La3CuGeS7 (#173) by ML-r²SCAN -> total (electronic + ionic) dielectric constant 15
HfS2O6 (#15) by ML-r²SCAN -> total (electronic + ionic) dielectric constant 9